Estimates, from a fitted model

# ML-estimated band-gap energy [eV]; ML-estimated high-frequency relative permittivity
Zn$_{0.27}$Mn$_{0.73}$Ga$_{2}$Se$_{4}$: 2.48, 6.5
YBrO: 5.78, 3.88
Cs2NaCe0.3Gd0.7Cl6: 4.77, 2.64
Lu$_{2}$Te$_{3}$: 1.22, 9.1
TlO: 1.43, 7.2
Au$_{2}$Sr$_{9}$O$_{12}$: 2.54, 4.04
Ga$_{0.98}$In$_{1.02}$Se$_{3}$ (P6$_{1}$, hexagonal): 2.17, 6.4
Sr2SmTaO6: 4.44, 4.09
CsEuBr$_{2.7}$Cl$_{0.3}$: 2.88, 2.78
Cr0.9V0.1Cu4Se4: 0.73, 10.0
Ag$_{3}$Ta$_{2}$Cs$_{3}$Se$_{8}$: 2.22, 4.83
GaK$_{3}$As$_{2}$: 1.12, 6.0
VInLiHS$_{5}$ (P4$_{3}$2$_{1}$2, tetragonal): 1.85, 5.4
Cd0.9Fe0.1O: 2.28, 5.0
AgPS$_{2}$: 2.52, 6.7
Li2TlIF6 (Fm-3m): 3.60, 2.60
Cu$_{0.22}$Bi$_{2}$Se$_{2.4}$Te$_{0.6}$ (R-3m, rhombohedral): 0.51, 22.1
La0.61Y0.39H3: 2.18, 8.0
Co$_{4}$Li$_{5}$P$_{2}$O$_{12}$: 3.51, 2.95
Cu$_{2}$HfRb$_{2}$S$_{4}$: 2.59, 4.71
BaCdSeO: 2.46, 5.2
Zn$_{3}$Ag$_{2}$SnSeS$_{5}$: 1.91, 6.1
Ni0.98Zn0.02O: 3.83, 5.3
ScRbGeSeS$_{5}$: 2.18, 5.1